## Sr2Ni2VS5 (C2/m)
ML-r2SCAN results
elastic constant (C33): 104 GPa

## C3H4KBr7O (P2_1)
ML-r²SCAN+rVV10 results
vibrational free energy (50 K): 114.9 meV/atom

## Ca4OCl6 (P63mc)
ML-HSE06 results
reflectance below the gap: 0.073

## tantalum beryllium iridium oxide Ta3BeIrO10 (P2_1)
ML-r²SCAN shifted to the HSE06 gap results
birefringence at 589 nm: 0.101

## AlMgAsTe (R3m)
ML-r²SCAN+rVV10 results
estimated least direct gap slope with log volume: -4.04 eV

## CdCrIO6 (P312)
ML-r²SCAN+U results
lead of parallel spins over the best other order: -4 meV per magnetic atom

## Sc2Po3 (C2/m), (131) surface, from the bulk band edges
ML-r2SCAN results
electron affinity: 4.45 eV

## Ba2Pt4Ga3Ge (P-4m2)
ML-r2SCAN results
elastic constant (C13): 84 GPa

## Au2SiTe3 (Cc), at 300 K
ML-r²SCAN+rVV10 results
frequency below which heat is carried (90%): 72.7 cm-1

## SrZn3Se4O12 (R-3)
ML-r2SCAN results
birefringence: 0.079

## PdGeCuZn (R3m)
ML-r2SCAN results
reflectance (450 nm): 54.6 %

## Tl3Al7O12 (C2)
ML-r²SCAN shifted to the HSE06 gap results
birefringence at 589 nm: 0.034

## intermetallic Ba3Mg2Sc4 (P2_1)
ML-r2SCAN results
unscreened plasma energy of free electrons: 1.26 eV

## barium titanium oxide Ba2TiO4 (Pnma), 300 K
ML-r2SCAN results
lattice thermal conductivity in 100 nm grains: 1.06 W/(m K)

## Cs2HgSiTe3Se (Cm)
ML-r²SCAN+rVV10 shifted to the HSE06 gap results
direct absorption at 589 nm: 0.1 per μm

## Hf6PtP2 (P-62m)
ML-r2SCAN results
reflectance (633 nm): 57.6 %